compound & symmetry & theory & CIE L* \\
\hline
Ba2CuGa3 & P-6m2 & ML-r²SCAN & 73 \\
Ga25Ir4Ru25Rh6 & Immm & ML-r²SCAN & 74 \\
YMgZrAs & Pmmm & ML-r²SCAN & 74 \\
HfMg3Ta2Sn12 & I-4m2 & ML-r²SCAN & 83 \\
orthorhombic Ca₅Co₂Mg₂ & Cmce & ML-r²SCAN & 81 \\
tetragonal Al₂Si₂Sr & I4/mmm & ML-r²SCAN & 77 \\
orthorhombic Al₆Ga₆La₂MgZn & Cmmm & ML-r²SCAN & 88 \\
GeNb3Sb6 & P63/mcm & ML-r²SCAN & 77 \\
tetragonal AgGe₂ & I4/mmm & ML-r²SCAN & 86 \\
hexagonal Ca₂ScZn₆ & P6/mmm & ML-r²SCAN & 85 \\
orthorhombic NbSiTi₂ & Cmcm & ML-r²SCAN & 78 \\
tetragonal Ca₂Ga₄InPt₃ & P4mm & ML-r²SCAN & 85 \\
orthorhombic HfSiW & Pnma & ML-r²SCAN & 76 \\
cubic KO₆Te₂ & Fd3̄m & ML-r²SCAN & 38 \\
Nb2IrN & R3m & ML-r²SCAN & 81 \\
orthorhombic Cl₃La₂Sn & Pmm2 & ML-r²SCAN & 62 \\
tetragonal In₄TaV₅ & P4/mmm & ML-r²SCAN & 78 \\
tetragonal CoLaRh & P4/nmm & ML-r²SCAN & 78 \\
tetragonal InN₂Ni₇ & I4/mmm & ML-r²SCAN & 75 \\
monoclinic Bi₆Hf₅Sr & P2/m & ML-r2SCAN+rVV10 & 75 \\
La2PdZn & P21/m & ML-r²SCAN & 79 \\
orthorhombic Fe₂GaIn & Pca2₁ & ML-r²SCAN & 78 \\
Ba2Mn4Ge3Si & Aem2 & ML-r²SCAN & 73 \\
tetragonal Co₂NNiPd & P4/mmm & ML-r²SCAN & 77 \\